A fitted model's guesses for real and hypothetical materials (not simulated directly)

With ML-HSE, we obtain for Zr vacancy in ZrTiO4 in P2/c (remark: further charges may be stable) a (0/−) acceptor level above the valence band of 1.52 eV.
With ML-r2SCAN+rVV10, we obtain for the rhombohedral RbDyS<sub>2</sub>(11-20)/trigonal BaMg<sub>2</sub>Bi<sub>2</sub>(10-11) interface (remark: this method failed a lab check) a work per unit area to separate the interface into two free surfaces of 0.63 J m⁻².
With ML-r²SCAN, we obtain for AuSb2 on AlP(001) a specific interface energy γ<sub>i</sub> of 0.88 J m⁻².
With ML-r2SCAN+rVV10, we obtain for Si<sub>5</sub>Ge<sub>3</sub>Te<sub>7</sub>S<sub>2</sub> in C2/m, #12 a bulk modulus B of 26.1 GPa.
With ML-r²SCAN, we obtain for ZrNi3 on 3C-SiC(001) a specific interface energy γ<sub>i</sub> of 1.44 J m⁻².
Calculations on Ni<sub>3</sub>Fe<sub>5</sub>Nb<sub>2</sub>Ti<sub>2</sub>Sc in P1, #1 with ML-r²SCAN yield a formation energy of -0.14 eV atom⁻¹.
With ML-r2SCAN+rVV10, we obtain for the cubic KHgF<sub>3</sub>(100)/eulytite-type Bi<sub>4</sub>Ge<sub>3</sub>O<sub>12</sub>(100) interface, coincidence cell 2 (remark: this method failed a lab check) a work per unit area to separate the interface into two free surfaces of 1.21 J m⁻².
Calculations on the In<sub>x</sub>Ga<sub>1−x</sub>As (x = 0.1875)/In<sub>0.4375</sub>Al<sub>0.4375</sub>Ga<sub>0.125</sub>As<sub>0.0625</sub>P<sub>0.9375</sub> interface, (110) orientation, at the in-plane lattice constant of GaAs with ML-HSE06 with spin–orbit coupling (remark: this method failed a lab check) yield a conduction band offset (second layer relative to the first layer) of 0.34 eV.